Wherever a method is named below, the value is a machine-learned estimate of what it would give, not a calculation or measurement. Some random noise has been added.

The ML-predicted HSE06 result for the neutral complex binding energy of the Li_i defect in the first coordination shell of Mo at an interstitial site in hexagonal La2O3 is 1.10 eV.
Here the pair binding strength (energy by which the neutral pair lies below its separate neutral constituents) for a pair of adjacent defects in SiGe, ordered as zinc blende (the real alloy is random) comprising Cu at an interstitial site and the Sc interstitial is given by ML-predicted HSE06 as 0.6 eV.
We consider interstitial Co in the first coordination shell of an interstitial Nb atom in In0.5Ga0.5As, with In and Ga in alternate (001) planes (the real alloy is mostly random), for which the ML-predicted HSE06 neutral-pair binding energy (positive when the pair is more stable than its separate neutral parts) is about 1.3 eV.
In this work, the complex binding energy (sum of the two neutral formation energies minus that of the neutral pair) for N at an interstitial site and an extra Fe atom between lattice sites side by side in Al2O3 (R-3c) at the ML-predicted HSE06 level is about 5.3 eV.
The ML-predicted HSE06 prediction for the pair stabilization energy (energy saved by combining two neutral defects into a neutral complex) of the nearest-neighbour configuration of an extra Nb atom on the monolayer and the vanadium adatom in monolayer MoS2 is 2.4 eV.
The ML-predicted r2SCAN data give the energy of segregation (dopant at the optimal interface site minus dopant in the semiconductor) for one W atom in an interstitial position in the interfacial region of ZrIr3/Si(111) (remark: an idealized interface) as -2.38 eV.
Using ML-predicted r2SCAN, we find that the dopant segregation energy for an extra Na atom between lattice sites in the interfacial region of amorphous Zr0.9Y0.1O1.95/Si(001) (remark: an idealized interface; a learned potential made the glass) is -2.4 eV.
Density functional theory with ML-predicted HSE06 puts the pair binding energy for a pair of adjacent defects in α-Al2O3 comprising the Au_Al substitutional defect and interstitial Fe (remark: all defects neutral) at about 5.84 eV.
In the case of an interstitial Zr atom sitting between the Mg film and the Si(001) surface (remark: an idealized interface), the segregation energy per dopant atom from ML-predicted r2SCAN is -1.3 eV.
For a pair of adjacent defects in CdTe comprising a single O interstitial and interstitial Ta, we find the ML-predicted HSE06 association energy (energy released on pairing, with all species neutral) to be about 4.21 eV.
For the interface segregation energy (referenced to the dopant inside the semiconductor, negative if the best interface site attracts it) of the W_i defect sitting between the NiGa film and the Ge(001) surface (remark: an idealized interface), ML-predicted r2SCAN yields -2.9 eV.
Estimated interstitial binding energy (relative to the existing neutral cluster and a distant neutral interstitial, positive if bound) for a vacancy decorated with two Bi on adjacent substitutional sites in Si after capturing Cu at an interstitial site (ML-predicted HSE06): 2.9 eV.
